Values estimated by a neural network for possibly hypothetical materials:

compound & symmetry & case & functional & remark & result \\
\hline
Zr$_3$Nb/a-ZrO$_2$ gate stack, interfacial oxygen 2 nm⁻² & - & - & ML-r²SCAN & a learned potential made the glass; this method failed a lab check & effective work function 3.65 eV \\
Hf15Al4Ir8Ru3 & C2/c & neutral Hf vacancy, Hf-rich & ML-r²SCAN & - & ΔE$_f$ 2.10 eV \\